monolayer BiOI on Ag(100) | ML-r²SCAN+rVV10 | unrelaxed work of adhesion: 0.50 J m⁻²